Machine-learning estimates

Crystal & Symmetry & Method & Predicted band gap with spin-orbit coupling [eV] \\
\hline
Tl3Y2PuTe6 & C2/m & ML-r²SCANh & 1.1 \\
K4As2H3Au4 & P21/c & ML-r²SCAN+rVV10 & 0.8 \\